orthorhombic C₂H₉SiNO [Pnma] | ML-r²SCAN+rVV10 | m_h* 5.8 m_0
triclinic Ca₂K₃CsSbBr₁₁ [P-1] | ML-r²SCAN+rVV10 | m_h* 8.9 m_0
rhombohedral Th₃P₄ [R-3m] | ML-r2SCAN meta-GGA | m_h* 0.59 m_0
rhombohedral Al₂SnS₄ [R-3] | ML-r2SCAN meta-GGA | m_h* 1.49 m_0
trigonal SnGa₅Y₃O₁₄ [P321] | ML-r2SCAN meta-GGA | m_h* 6.1 m_0
orthorhombic InZn₄TlF₁₄ [Cmmm] | ML-r2SCAN meta-GGA | m_h* 2.42 m_0
hexagonal Ru₂Ba₅O₉Br₂ [P6₃/mmc] | ML-r2SCAN meta-GGA | m_h* 14.1 m_0
tetragonal NiMgCuF₆ [P4₂nm] | ML-r2SCAN meta-GGA | m_h* 12.9 m_0
trigonal MoWSe₃S [P3m1] | ML-r2SCAN meta-GGA | m_h* 0.94 m_0
orthorhombic LiPrSrSe₃ [Pnma] | ML-r²SCAN+rVV10 | m_h* 1.03 m_0
monoclinic Na₂GeSeS₂ [C2] | ML-r2SCAN meta-GGA | m_h* 1.49 m_0
orthorhombic C₄Se₂S₃F₉ [Pmm2] | ML-r²SCAN+rVV10 | m_h* 2.65 m_0
monoclinic MnY₃RbPO₈ [P2₁] | ML-r2SCAN meta-GGA | m_h* 12.6 m_0
monoclinic SnZn₂S₃ [Cc] | ML-HSE06 + SOC | m_h* 0.72 m_0
orthorhombic AlTlAg₂F₈ [Cmmm] | ML-r²SCAN+U | m_h* 6.2 m_0
CsCaBr3 [Pnma] | ML-r²SCAN+rVV10 | m_h* 4.4 m_0
monoclinic ZrBeCa₂O₆ [P2₁/c] | ML-r²SCAN+U | m_h* 4.4 m_0
RbScF4 [R3m] | ML-r2SCAN meta-GGA | m_h* 12.7 m_0
Ra3La6Zn3Te10Se5 [P-1] | ML-r2SCAN meta-GGA | m_h* 0.79 m_0
orthorhombic ScNi₂LiO₄ [Cmmm] | ML-r²SCAN+U | m_h* 1.66 m_0
MgNi3B4O10 [P1] | ML-r²SCAN+U+rVV10 | m_h* 8.8 m_0
monoclinic FrNH₄O [P2₁/c] | ML-r²SCAN+rVV10 | m_h* 8.1 m_0
orthorhombic Bi₃GdO₆ [Pnna] | ML-r²SCAN+rVV10 | m_h* 2.30 m_0
monoclinic C₆H₄CuN₂O₁₀ [C2/c] | ML-r²SCAN+U | m_h* 10.9 m_0
trigonal Ba₃Ga₃Ge₂TaO₁₄ [P321] | ML-r2SCAN meta-GGA | m_h* 5.8 m_0
orthorhombic BeYCsTe₃ [Cmcm] | ML-r²SCAN+rVV10 | m_h* 0.46 m_0
cubic HfPdCa₂O₆ [Fm-3m] | ML-r2SCAN meta-GGA | m_h* 2.45 m_0
trigonal InCoCsF₆ [P312] | ML-r²SCAN+U | m_h* 37 m_0
trigonal HfCu₂I₆ [P-3] | ML-r²SCAN+rVV10 | m_h* 1.74 m_0
orthorhombic TlWO₆Br [Pna2₁] | ML-r2SCAN meta-GGA | m_h* 4.1 m_0
orthorhombic B₅P₃Se₃ [Pmm2] | ML-r2SCAN meta-GGA | m_h* 0.40 m_0
Ba2SrLu6Se4S8 [C2] | ML-r²SCAN+rVV10 | m_h* 0.78 m_0